Estimates, from a fitted model

For each compound: ML-estimated elastic constant C11 [GPa]; ML-estimated thermal conductivity k [W/m·K]; ML-estimated volume per atom V₀ [Å³]; ML-estimated melting temperature [kelvin]
Si0.9975B0.0025 157 88 20.0 1600
Al0.72Ge0.08Co6.32W0.88 282 18.1 11.55 1500
Mo5GeB2 460 22.0 12.71 2400
Si0.98Ge0.02P2O7 174 6.3 11.13 1200
Pr0.99La0.01IO 100 2.48 25.6 1700
NbErO4 272 2.92 12.15 2100
HoVSn3O10 280 4.21 12.29 1700
Fe0.49Mn0.51 188 27.4 11.99 1600
Cs2RuSeBr9 18.3 0.458 34.4 580
EuTi0.74Nb0.26O3 296 2.64 12.28 2100
Y2Mn2O5 221 3.34 12.98 2100
Lu0.85Cr2.15 146 5.6 16.32 1600
BVO4 122 10.8 11.98 1000
Ba3MnAg12O11 99 0.79 16.49 1100
Sr0.99Al0.01O2 163 2.28 13.91 1500
Ho2Ti2S7 134 0.93 19.88 1500
Ca3TeO6 211 3.40 12.93 2400
Eu2B4Mo2O15 182 4.16 11.96 1400
Ag0.4Li0.6Cl 52 0.88 19.42 680
Mg3S 88 37.9 20.2 1300
K3CsSnCl8 22.2 0.62 30.2 810
Cs2MgP4O12 103 1.42 15.45 1200
Re0.87Fe0.13 550 27.2 14.29 2700
Eu2Ta 53 5.0 32.6 1300